Learned estimates of DFT results for known or invented materials (not first-principles results)

When Hf5Ga3 on AlN(000-1) is calculated with ML-r2SCAN with HSE06 band edges (remark: this method failed a lab check), the n-type SBH is 2.36 eV. When the V_O× defect in lutetium oxysulfate (C2/c) (O-rich conditions) is calculated with ML-r²SCAN, the E_form is 3.47 eV.